# ML estimates

compound; functional; remark; result
SrZr0.25Hf0.75O3/AgNbO3 on BaTi0.5Ge0.5O3(001); an ML model of a dielectric-dependent hybrid with spin–orbit coupling; this method failed a lab check; conduction band lineup (AgNbO3 measured from SrZr0.25Hf0.75O3) -2.72 eV
β-Al1.5Ga0.5O3/β-Al0.5In0.5GaO3 interface on a (−201) β-Al1.25Ga0.75O3 substrate; an ML model of a dielectric-dependent hybrid with spin–orbit coupling; this method failed a lab check; conduction band lineup (β-Al0.5In0.5GaO3 measured from β-Al1.5Ga0.5O3) -1.33 eV
Ba0.5Pb0.5Zr0.5Sn0.5O3/LaLuO3 interface on a (001) LaAlO3 substrate; an ML model of a dielectric-dependent hybrid with spin–orbit coupling; this method failed a lab check; conduction band lineup (LaLuO3 measured from Ba0.5Pb0.5Zr0.5Sn0.5O3) 2.58 eV
LaAlO3/BiAl0.5Ga0.5O3 interface on a (001) LaGaO3 substrate; an ML model of a dielectric-dependent hybrid with spin–orbit coupling; this method failed a lab check; conduction band lineup (BiAl0.5Ga0.5O3 measured from LaAlO3) -1.56 eV
BaTi0.5Ge0.5O3/AgNbO3 interface on a (001) K0.5Ag0.5Ta0.5Nb0.5O3 substrate; an ML model of a dielectric-dependent hybrid with spin–orbit coupling; this method failed a lab check; conduction band lineup (AgNbO3 measured from BaTi0.5Ge0.5O3) -1.40 eV
La0.5Y0.5ScO3/KTaO3 on NaSbO3(001); an ML model of a dielectric-dependent hybrid with spin–orbit coupling; this method failed a lab check; conduction band lineup (KTaO3 measured from La0.5Y0.5ScO3) -2.78 eV
Ca0.5Pb0.5HfO3/NaSbO3 interface on a (001) LaYO3 substrate; an ML model of a dielectric-dependent hybrid with spin–orbit coupling; this method failed a lab check; conduction band lineup (NaSbO3 measured from Ca0.5Pb0.5HfO3) -3.23 eV
PbHf0.25Ge0.75O3/BaZr0.25Ti0.75O3 on Ba0.5Pb0.5HfO3(001); an ML model of a dielectric-dependent hybrid with spin–orbit coupling; this method failed a lab check; conduction band lineup (BaZr0.25Ti0.75O3 measured from PbHf0.25Ge0.75O3) -0.11 eV
BaTiO3/LaScO3 on NaTa0.25Nb0.75O3(001); an ML model of a dielectric-dependent hybrid with spin–orbit coupling; this method failed a lab check; conduction band lineup (LaScO3 measured from BaTiO3) 2.83 eV
β-AlGaO3/β-Al0.25In0.25Ga1.5O3 interface on a (010) β-Al1.25In0.5Ga0.25O3 substrate; an ML model of a dielectric-dependent hybrid with spin–orbit coupling; this method failed a lab check; conduction band lineup (β-Al0.25In0.25Ga1.5O3 measured from β-AlGaO3) -1.07 eV
LaInO3/KTa0.5Sb0.5O3 interface on a (001) PbSnO3 substrate; an ML model of a dielectric-dependent hybrid with spin–orbit coupling; this method failed a lab check; conduction band lineup (KTa0.5Sb0.5O3 measured from LaInO3) -0.65 eV
LaIn0.25Lu0.75O3/SrSnO3 interface on a (001) LSAT substrate; an ML model of a dielectric-dependent hybrid with spin–orbit coupling; this method failed a lab check; conduction band lineup (SrSnO3 measured from LaIn0.25Lu0.75O3) -2.62 eV